magnesium yttrium oxide Mg2Y2O5 in No. 46 | ML-HSE06 | predicted band gap: 4.82 eV
Zr5H6N6S4 in No. 2 | ML-HSE06 | predicted band gap: 2.61 eV